1. K₃InSe₃ [C2/m]: ML-GW (G0W0@r2SCAN) estimated bandgap energy 3.77 eV
2. Cs₃La₈MnCo₃CuO₂₀ [P4/mmm]: ML-HSE06 hybrid DFT estimated bandgap energy 1.05 eV
3. CaSn₇Ti₁₂O₃₂ [Cm]: ML-HSE06+D3 estimated bandgap energy 2.50 eV
4. Ca8Ti7GeO24 [I4/m]: ML-HSE06 hybrid DFT estimated bandgap energy 3.93 eV